Machine-learning estimates, not calculations

formula & symmetry & system & theory & remark & result \\
\hline
m-ZrO2 & - & Na on Zr's site next to Y on Zr's site & ML-estimated HSE06 & - & energy released by the reaction Na_Zr(+1) + Y_Zr(-1) → Na_Zr–Y_Zr(0) 0.59 eV \\
HfZrO4 & Pc & single Ga atom replacing Hf adjacent to one Si atom in place of a host Zr atom, an ordered alloy & ML-HSE06 & shallow levels aren't counted & transition level for +1/0 relative to the VBM 0.8 eV \\
o-HfO2 & Pca21 & Hf vacancy beside a Nb atom occupying a Hf site & estimated HSE06 & shallow levels aren't counted & E(-4/-5) − E_VBM 5.29 eV \\
rutile GeO2 & - & C_Ge-In_Ge complex & ML-predicted HSE06 & - & binding energy at E_F = mid-gap 0.47 eV \\
beta-Ga2O3 & C2/m & 1NN complex of one Na atom in an interstitial position with the Ta_Ga substitutional defect & ML-predicted HSE06 & shallow levels aren't counted & position of the +3/+2 level above the VBM 2.96 eV \\
bulk 2H-MoS2 & - & complex of a hydrogen interstitial and a sulfur atom at an interstitial site & ML-HSE06 & - & binding energy (attraction positive) for H_i(-1) + S_i(0) → H_i–S_i(-1) 1.45 eV \\
cuprite Cu2O & - & Ni_int in charge state +2 & ML-estimated r2SCAN & - & migration barrier 0.77 eV \\
zinc-blende InP & - & Cd on In's site next to Ta on In's site & ML-HSE06 & - & pair binding energy for a Fermi level at the valence band's top 0.61 eV \\
alpha-quartz SiO2 & P3221 & V_Si-Fe_i complex & ML-predicted HSE06 & - & binding energy (positive if they attract) (v_Si(-2) + Fe_i(+1) → v_Si–Fe_i(-1)) 5.77 eV \\
ZrSiO4 & I41/amd & As on Zr's site next to a vacancy of Zr & ML-HSE06 & shallow levels aren't counted & transition level above valence band (+2/+1) 0.67 eV \\
4H-SiC & - & Be_Si-Ta_C pair & estimated HSE06 & shallow levels aren't counted & (0/-1) level measured from the valence band maximum 1.41 eV \\
wurtzite AlN & P63mc & single Co interstitial and As on the N sublattice on neighbouring sites & estimated HSE06 & shallow levels aren't counted & E_C − ε(+3/+2) 4.87 eV \\
silicon & - & +3 state of interstitially diffusing Y & estimated r2SCAN & - & long-range migration barrier 1.38 eV \\
wurtzite GaN & P63mc & nearest-neighbor pair of a gallium atom at an interstitial site and the nitrogen vacancy & ML-HSE06 & shallow levels aren't counted & +3/+2 level, VBM-referenced 1.19 eV \\
cubic diamond (C) & - & complex of In on the C site and a Si_C substitution & ML-predicted HSE06 & - & binding energy for In_C(-1) + Si_C(0) → In_C–Si_C(-1) -2.66 eV \\
rock-salt MgO & - & extra, interstitial H atom beside Mg at an O site & ML-estimated HSE06 & - & reaction energy gain for Mg_O(0) + H_i(+1) → Mg_O–H_i(+1) 1.84 eV \\
α-Al2O3 & R-3c & 1NN complex of F at a site normally held by O with Fe on the Al sublattice & ML-HSE06 & - & fixed-charge binding energy (q = +1) 0.13 eV \\
rutile TiO2 & - & Ca on Ti's site next to Mg on Ti's site & surrogate HSE06 & - & complex binding energy, Ca_Ti(-2) + Mg_Ti(-2) → Ca_Ti–Mg_Ti(-4) -0.28 eV \\
zinc-blende GaAs & F-43m & nearest-neighbor pair of a Mo_Ga substitution and Ga at an As site & ML-predicted HSE06 & - & binding energy (positive if they attract) (between neutral defects) 1.87 eV \\
Rh & Fm-3m & gold hopping via vacancies, fcc, on Rh's site, paired with a vacancy of Rh & surrogate r2SCAN & - & hopping barrier for long-range diffusion 1.8 eV \\
GaP & - & substitutional C on the P sublattice diffusing with a P vacancy in charge state +2, zinc-blende & ML-predicted HSE06 & - & rate-limiting migration barrier 2.42 eV \\
wurtzite ZnO & - & Mo_Zn substitutional defect with a single La atom replacing Zn as its nearest neighbour & ML-predicted HSE06 & - & binding energy (Fermi level at mid-gap) -0.78 eV \\